Surrogate-model predictions

{"compound": "4H-SiC", "system": "Bi on Si's site next to Mn on Si's site", "method": "ML-predicted HSE06", "energy gain upon Bi_Si(+1) + Mn_Si(0) → Bi_Si–Mn_Si(+1) [eV]": 0.22}
{"compound": "wurtzite GaN", "space_group": "P63mc", "system": "Ag_Ga substitution next to a V_Ga vacancy", "method": "surrogate HSE06", "stabilization energy of the pair in Ag_Ga(0) + v_Ga(+1) → Ag_Ga–v_Ga(+1) [eV]": 1.96}
{"compound": "beta-Ga2O3", "space_group": "C2/m", "system": "nearest-neighbor pair of a Cr_i interstitial and hafnium replacing a gallium atom", "method": "ML-estimated HSE06", "defect-pair binding energy for Hf_Ga(+1) + Cr_i(0) → Hf_Ga–Cr_i(+1) [eV]": 0.13}
{"compound": "zinc-blende ZnS", "system": "substitutional Sn on the Zn site and Ag occupying one Zn site on neighbouring sites", "method": "estimated HSE06", "pair binding energy for a Fermi level at mid-gap [eV]": 0.93}
{"compound": "quartz-type GeO2", "system": "nearest-neighbour configuration of a single Ni interstitial and Hf substituting for Ge", "method": "estimated HSE06", "binding energy of the pair in charge state +1 [eV]": 0.23}
{"compound": "silicon", "system": "Si atom at an interstitial site beside substitutional N on the Si sublattice", "method": "estimated HSE06", "binding energy (positive if they attract) (N_Si(0) + Si_i(+1) → N_Si–Si_i(+1)) [eV]": 3.59}
{"compound": "zinc-blende InP", "space_group": "F-43m", "system": "Mg on the In site beside Ba on the In site", "method": "surrogate HSE06", "charge-neutral pair binding energy [eV]": 0.73}
{"compound": "wurtzite ZnO", "system": "Zn vacancy beside Mo at a Zn site", "method": "ML-HSE06", "binding energy (Fermi level at the conduction band's bottom) [eV]": 1.51}